Zn2CuPt (P4/mmm, #123), (001) face | ML-r2SCAN | work function: 4.05 eV
a-Si33Se67 | ML-r2SCAN+D3 (remark: a learned potential made the glass) | energy of formation per atom: -0.39 eV per atom